{"formula": "Fe8O48Sb3Si8Ta5", "sg": "Cm, monoclinic", "xc": "ML-r2SCAN", "bulk modulus K [GPa]": 159}
{"formula": "ScIr2 on SiGe(110)", "xc": "ML-r2SCAN with HSE06 band edges", "remark": "this method failed a lab check", "n-type SBH [eV]": 0.65}